# Surrogate-model predictions for materials that may not exist

At the ML-r²SCAN0 level, orthorhombic SiTeO4 [Pna2_1, No. 33] shows an enthalpy of formation of -2.0 eV atom⁻¹. According to ML-r2SCAN, monoclinic CaMgZn11 [C2/m, No. 12] has an enthalpy of formation of -0.1 eV atom⁻¹. At the ML-r2SCAN level, orthorhombic CeNiPt2 [Cmcm, No. 63] shows an enthalpy of formation of -0.9 eV atom⁻¹. According to ML-r2SCAN, NiIrNa [P3m1] has an enthalpy of formation of 0.1 eV atom⁻¹. At the ML-r2SCAN level, monoclinic Y4Si3Ge3Pd2 [Cm, No. 8] shows an enthalpy of formation of -0.8 eV atom⁻¹. According to ML-r2SCAN, Hf2Zn3Ga6Co2Cu6 [P4mm] has an enthalpy of formation of -0.2 eV atom⁻¹. According to ML-r2SCAN, La3AsTe2 [Immm] has an enthalpy of formation of -1.9 eV atom⁻¹. At the ML-r²SCAN+rVV10 level, monoclinic HgV2Te4 [C2/m, No. 12] shows an enthalpy of formation of -0.4 eV atom⁻¹.